Rough figures, taken from calculations and perturbed at random

Crystal, Space group, System, Functional, Remark, Result
monoclinic ZrO2, P21/c, Cl replacing an O atom paired with substitutional Sr on the Zr sublattice, approximate HSE06, Cl_O–Sr_Zr(+1) has rearranged away from the named sites; the host may rearrange around Cl_O–Sr_Zr(+1), location of ε(+3/+1) above the valence band edge 1.63 eV
"Hf0.5Zr0.5O2 in hafnia's polar orthorhombic form, with Hf and Zr in alternate (001) planes", -, La_Zr substitution beside a C atom occupying an O site, approximate HSE06, -, transition level above valence band (+1/0) 3.43 eV
monoclinic HfO2, -, N on O's site next to Sn on Hf's site, approximate HSE06, the host may rearrange around N_O–Sn_Hf(+5), ε(+5/+4) − E_V 0.35 eV
rhombohedral LaAlO3, -, Sr on La's site next to a vacancy of La, approximate HSE06, Sr_La–v_La(-2) has rearranged away from the named sites; the host may rearrange around Sr_La–v_La(-2), transition level above valence band (-2/-3) 0.6 eV
θ-Al2O3, -, complex of Si on the Al sublattice and a single N atom replacing O at nearest-neighbour separation, approximate HSE06, -, "+2/+1 level, VBM-referenced 0.71 eV"
wurtzite AlN, -, "S replacing a N atom paired with an extra, interstitial N atom", approximate HSE06, S_N–N_i(+4) has rearranged away from the named sites; S_N–N_i(+4) may not be converged; the host may rearrange around S_N–N_i(+2), thermodynamic +4/+2 level above the valence band 1.39 eV
4H-silicon carbide, -, substitutional vanadium on the silicon site adjacent to substitutional beryllium on the silicon site, approximate HSE06, -, acceptor level (0/-) above Ev 0.34 eV
β-Ga2O3, C2/m, sulfur in place of one oxygen atom paired with zinc on the gallium site, approximate HSE06, -, E(+3/+1) − E_VBM 1.9 eV